Surrogate-model predictions for possibly hypothetical materials:

Calculations on glassy TiSiOx (Ti:Si = 76:24) with ML-r2SCAN (remark: a learned potential made the glass) yield a low-frequency dielectric constant of 18.3.
With ML-r2SCAN, we obtain for glassy Ta₀.₆₃Ca₀.₂₅La₀.₁₂O₂ (remark: a learned potential made the glass) a low-frequency dielectric constant of 17.6.
Calculations on amorphous Cr83Zn11P6 oxide with ML-r2SCAN (remark: a learned potential made the glass) yield a low-frequency dielectric constant of 10.4.
With ML-r2SCAN, we obtain for amorphous Ge5In5Se75Te15 (remark: a learned potential made the glass) a low-frequency dielectric constant of 14.2.
Calculations on glassy Si₀.₇₁Ti₀.₁₂Zr₀.₁B₀.₀₇O₁.₉₇ with ML-r2SCAN (remark: a learned potential made the glass) yield a low-frequency dielectric constant of 5.37.
With ML-r2SCAN, we obtain for glassy Sn₀.₇₂Zn₀.₁₂In₀.₁₃Al₀.₀₃O₁.₈ (remark: a learned potential made the glass) a low-frequency dielectric constant of 14.7.
With ML-r2SCAN, we obtain for amorphous W49Li28Ba23 oxide (remark: a learned potential made the glass) a low-frequency dielectric constant of 10.5.
With ML-r2SCAN, we obtain for glassy Li₀.₆₁W₀.₂Hf₀.₁₉O₁.₂₉ (remark: a learned potential made the glass) a low-frequency dielectric constant of 12.5.